Machine-learning estimates, not calculations

Within estimated r2SCAN+rVV10, Fm-3m Ir2P(111) on C2/c GdNbO4(110) (remark: this method failed a lab check: work of separation) is found to have a work per unit area to separate the interface into two free surfaces of 1.09 J m⁻².